A fitted model's guesses for known or invented materials (not calculations):

formula, functional, remark, result
PbZr₀.₅Ti₀.₅O₃/BaHf₀.₂₅Ti₀.₇₅O₃ (substrate: La₀.₅Y₀.₅ScO₃(001)), an ML model of a dielectric-dependent hybrid + spin-orbit coupling, this method failed a lab check, conduction band offset ΔE_c (positive if lower in PbZr₀.₅Ti₀.₅O₃) -0.61 eV
Sr₀.₅Ca₀.₅Zr₀.₅Ti₀.₅O₃/Ba₀.₅Sr₀.₅TiO₃ (substrate: SrHf₀.₇₅Ti₀.₂₅O₃(001)), an ML model of a dielectric-dependent hybrid + spin-orbit coupling, this method failed a lab check, conduction band offset ΔE_c (positive if lower in Sr₀.₅Ca₀.₅Zr₀.₅Ti₀.₅O₃) -0.80 eV
PbTiO₃/YGa₀.₂₅Lu₀.₇₅O₃ (substrate: YGa₀.₂₅Lu₀.₇₅O₃(001)), an ML model of a dielectric-dependent hybrid + spin-orbit coupling, this method failed a lab check, conduction band offset ΔE_c (positive if lower in PbTiO₃) 2.95 eV
KNb₀.₇₅Sb₀.₂₅O₃/LaSc₀.₂₅Y₀.₇₅O₃ (substrate: BaSnO₃(001)), an ML model of a dielectric-dependent hybrid + spin-orbit coupling, this method failed a lab check, conduction band offset ΔE_c (positive if lower in KNb₀.₇₅Sb₀.₂₅O₃) 3.63 eV
KTaO₃/LaIn₀.₂₅Y₀.₇₅O₃ (substrate: KNbO₃(001)), an ML model of a dielectric-dependent hybrid + spin-orbit coupling, this method failed a lab check, conduction band offset ΔE_c (positive if lower in KTaO₃) 2.80 eV
LaScO₃/BaZr₀.₅Sn₀.₅O₃ (substrate: AgSbO₃(001)), an ML model of a dielectric-dependent hybrid + spin-orbit coupling, this method failed a lab check, conduction band offset ΔE_c (positive if lower in LaScO₃) 0.03 eV
NaTaO3/La0.5Bi0.5Al0.25Sc0.75O3 on KTaO3(001), an ML model of a dielectric-dependent hybrid + spin-orbit coupling, this method failed a lab check, conduction band offset ΔE_c (positive if lower in NaTaO₃) 0.51 eV
La₀.₅Bi₀.₅InO₃/Ba₀.₅Sr₀.₅Sn₀.₂₅Ti₀.₇₅O₃ (substrate: PbHfO₃(001)), an ML model of a dielectric-dependent hybrid + spin-orbit coupling, this method failed a lab check, conduction band offset ΔE_c (positive if lower in La₀.₅Bi₀.₅InO₃) -1.13 eV
KNbO₃/CaTiO₃ (substrate: Ca₀.₅Pb₀.₅Zr₀.₅Ge₀.₅O₃(001)), an ML model of a dielectric-dependent hybrid + spin-orbit coupling, this method failed a lab check, conduction band offset ΔE_c (positive if lower in KNbO₃) 0.79 eV
β-Al₀.₂₅In₀.₅Ga₁.₂₅O₃/β-Al₁.₂₅In₀.₂₅Ga₀.₅O₃ (substrate: β-In₀.₂₅Ga₁.₇₅O₃(010)), an ML model of a dielectric-dependent hybrid + spin-orbit coupling, this method failed a lab check, conduction band offset ΔE_c (positive if lower in β-Al₀.₂₅In₀.₅Ga₁.₂₅O₃) 0.97 eV
YGa0.25Sc0.75O3/SrSnO3 on BaHf0.75Ge0.25O3(001), an ML model of a dielectric-dependent hybrid + spin-orbit coupling, this method failed a lab check, conduction band offset ΔE_c (positive if lower in YGa₀.₂₅Sc₀.₇₅O₃) -2.82 eV
SrSn₀.₂₅Ti₀.₇₅O₃/LaAl₀.₂₅Sc₀.₇₅O₃ (substrate: AgTaO₃(001)), an ML model of a dielectric-dependent hybrid + spin-orbit coupling, this method failed a lab check, conduction band offset ΔE_c (positive if lower in SrSn₀.₂₅Ti₀.₇₅O₃) 2.61 eV
SrHfO₃/CaZrO₃ (substrate: SrTiO₃(001)), an ML model of a dielectric-dependent hybrid + spin-orbit coupling, this method failed a lab check, conduction band offset ΔE_c (positive if lower in SrHfO₃) -0.11 eV
β-Al₀.₅In₀.₅GaO₃/β-AlInO₃ (substrate: β-Ga₂O₃(001)), an ML model of a dielectric-dependent hybrid + spin-orbit coupling, this method failed a lab check, conduction band offset ΔE_c (positive if lower in β-Al₀.₅In₀.₅GaO₃) 0.17 eV
K₀.₅Ag₀.₅TaO₃/NaTa₀.₅Sb₀.₅O₃ (substrate: GdScO₃(001)), an ML model of a dielectric-dependent hybrid + spin-orbit coupling, this method failed a lab check, conduction band offset ΔE_c (positive if lower in K₀.₅Ag₀.₅TaO₃) 0.72 eV
β-AlIn₀.₂₅Ga₀.₇₅O₃/β-Al₁.₅Ga₀.₅O₃ (substrate: β-Al₁.₂₅In₀.₅Ga₀.₂₅O₃(001)), an ML model of a dielectric-dependent hybrid + spin-orbit coupling, this method failed a lab check, conduction band offset ΔE_c (positive if lower in β-AlIn₀.₂₅Ga₀.₇₅O₃) 0.70 eV